Machine-learning estimates, not calculations

ML-predicted r2SCAN+rVV10 gives copper(001) in contact with TiAl-terminated antiperovskite-structured Ti₃AlC(001) (remark: this method has passed no lab check, and failed one on pairs that react) a work of separation of 3.1 J/m².

ML-predicted r2SCAN+rVV10 gives Mo(110) on LaGaO3(100) (orthorhombic perovskite structure) (remark: this method failed a lab check: a work of adhesion's change between two substrates) a work of separation of 2.5 J/m².

ML-predicted r2SCAN+rVV10 gives gold(001) in contact with Nb-terminated 211 MAX-structured Nb₂AlC(0001) (remark: this method has passed no lab check, and failed one on pairs that react) a work of separation of 4.4 J/m².

ML-predicted r2SCAN+rVV10 predicts that trigonal titanium ditelluride (0001) grown on L12 NbIr₃(100) has a work of separation of 2 J/m².

ML-predicted r2SCAN+rVV10 gives CuAu(101) in contact with CrB-structured niobium monoboride (010) (remark: this method has passed no lab check, and failed one on pairs that react) a work of separation of 3.5 J/m².

ML-predicted r2SCAN+rVV10 predicts that monoclinic Ga₄GeO₈(001) grown on L-Mg₂NF(001) has a work of separation of 1.7 J/m².

ML-predicted r2SCAN+rVV10 predicts that orthorhombic phosphorus(010) grown on orthorhombic SrCaSi(100) has a work of separation of 1 J/m².

ML-predicted r2SCAN+rVV10 predicts that cubic FeNi₃(110) grown on orthorhombic dicalcium silicate (100) (remark: this method failed a lab check: work of separation) has a work of separation of 1.4 J/m².

ML-predicted r2SCAN+rVV10 predicts that hexagonal strontium(0001) grown on tetragonal rubidium azide (100) (remark: this method failed a lab check: work of separation) has a work of separation of 0.6 J/m².

ML-predicted r2SCAN+rVV10 predicts that rhombohedral KHoS₂(101̄4) grown on tetragonal CdZnTe₂(112) [zincblende (110)] has a work of separation of 0.4 J/m².

ML-predicted r2SCAN+rVV10 gives B2 HoMg(100) grown on tetragonal Zr₃Si(100) a work of separation of 2.7 J/m².

ML-predicted r2SCAN+rVV10 predicts that cubic magnesium aluminate (110) grown on orthorhombic lanthanum scandate (100) has a work of separation of 2.8 J/m².

ML-predicted r2SCAN+rVV10 predicts that CuAu(101) in contact with Sr-terminated cubic perovskite-structured strontium molybdate(IV) (001) (remark: this method has passed no lab check, and failed one on pairs that react) has a work of separation of 1.3 J/m².

ML-predicted r2SCAN+rVV10 predicts that Cmcm SrSn(010) on P-3m1 Sb2Te(0001) has a work of separation of 0.8 J/m².

ML-predicted r2SCAN+rVV10 predicts that Cmce Ga(100) on Fdd2 Sr3As4(010) (remark: this method failed a lab check: work of separation) has a work of separation of 0.9 J/m².

ML-predicted r2SCAN+rVV10 predicts that Ruddlesden-Popper Ba₂ZrS₄(001) grown on cubic strontium fluoride (111) has a work of separation of 0.4 J/m².

ML-predicted r2SCAN+rVV10 predicts that tetragonal molybdenum dioxide (101) grown on fluorite calcium fluoride (110) (remark: this method failed a lab check: work of separation) has a work of separation of 1.3 J/m².

ML-predicted r2SCAN+rVV10 gives Be(0001) on TiSi-ended Ti5Si3(0001) (Mn5Si3 structure) (remark: this method has passed no lab check, and failed one on pairs that react) a work of separation of 3 J/m².

ML-predicted r2SCAN+rVV10 predicts that cubic dititanium carbide (111) grown on hexagonal gallium nitride (0001)B (remark: this method failed a lab check: work of separation) has a work of separation of 4.8 J/m².

ML-predicted r2SCAN+rVV10 predicts that rhombohedral NaRhO₂(0001) grown on rhombohedral MgPSe₃(0001) has a work of separation of 0.6 J/m².

ML-predicted r2SCAN+rVV10 predicts that hexagonal pentatitanium trisilicide (0001) grown on fcc silver(111) has a work of separation of 2.3 J/m².

ML-predicted r2SCAN+rVV10 predicts that potassium(110) in contact with zabuyelite-structured lithium carbonate (001) (remark: this method failed a lab check: a work of adhesion's change between two substrates) has a work of separation of 0.5 J/m².

ML-predicted r2SCAN+rVV10 gives orthorhombic FeAl₃Si₂(100) grown on orthorhombic thallium(III) fluoride (010) (remark: this method failed a lab check: work of separation) a work of separation of 4.4 J/m².

ML-predicted r2SCAN+rVV10 predicts that cadmium(0001) in contact with bismite-structured bismuth oxide (010) (remark: this method failed a lab check: a work of adhesion's change between two substrates) has a work of separation of 0.5 J/m².

ML-predicted r2SCAN+rVV10 gives defect chalcopyrite zinc aluminum selenide (100) grown on rhombohedral NaHoS₂(101̄4) a work of separation of 0.2 J/m².

ML-predicted r2SCAN+rVV10 predicts that rhombohedral LiPb(112̄0) grown on hexagonal titanium(101̄0) has a work of separation of 2.2 J/m².

ML-predicted r2SCAN+rVV10 gives Fm-3m YSb(100) on Fm-3m GeTe(111) (remark: this method failed a lab check: work of separation) a work of separation of 0.6 J/m².

ML-predicted r2SCAN+rVV10 predicts that gold(111) in contact with Al-terminated 211 MAX-structured vanadium aluminum carbide (0001) (remark: this method has passed no lab check, and failed one on pairs that react) has a work of separation of 3 J/m².

ML-predicted r2SCAN+rVV10 gives D022 NbGa₃(101) grown on cubic lanthanum antimonide (100) a work of separation of 1.6 J/m².

ML-predicted r2SCAN+rVV10 predicts that monoclinic molybdenum dioxide (101̄) grown on rhombohedral lanthanum aluminate (0001) (remark: this method failed a lab check: work of separation) has a work of separation of 1.2 J/m².

ML-predicted r2SCAN+rVV10 gives orthorhombic chrome carbide (001) grown on tetragonal copper dialuminide (211) a work of separation of 3.8 J/m².

ML-predicted r2SCAN+rVV10 gives α-MoGe₂(101) grown on monoclinic tantalum trisulfide (102̄) a work of separation of 1.3 J/m².